ML-r²SCAN predicts that Mg2Be2Al3 in C2/m, No. 12 has a resistivity times mean free path along best axis of 8.9 ×10⁻¹⁶ Ω m².

ML-r²SCAN gives Zr5Mo4Mn in P4/mmm, No. 123 an elastic constant (C66) of 26.6 GPa.

ML-r²SCAN shifted to the HSE06 gap predicts that ordered K0.5Li0.5NH2SO3 in P21, No. 4 has a birefringence at long wavelengths of 0.0116.

ML-r²SCAN predicts that LiBiPdF6 in P42nm has a cohesive energy of 3.75 eV/atom.

ML-HSE06 with spin–orbit coupling gives the Si0.9375Sn0.0625/In0.5625Ga0.4375P heterojunction grown on Si(001) an estimated first layer's gap of 0.88 eV.

ML-r²SCAN shifted to the HSE06 gap gives GaAlNb2O8 in I-4m2 a refractive index at 589 nm (along c) of 2.24.

ML-r²SCAN+rVV10 gives cubic Li2Te(111)/tetragonal ZrO2(001) an interface dipole of -0.73 eV.

ML-r²SCAN predicts that EuMgSi in Pnma, No. 62 has a Poisson ratio of 0.196.

ML-HSE06 gives CsSmGeS4 in P21, No. 4 (remark: 4f levels left out) an estimated band gap with spin-orbit coupling of 3.43 eV.

ML-r²SCAN gives Sc3Ir3Ge2Si in P-62m, No. 189 an estimated band gap with spin-orbit coupling of 0.00 eV.

ML-r²SCAN predicts that Li3Fe(CN)6 in Pbca, No. 61 has a bulk over shear modulus of 2.29.

ML-r²SCAN predicts that Rb2Zn3SrF12 in R-3m, No. 166 has a mean interband ε2 from 800 to 2500 nm of 3.6.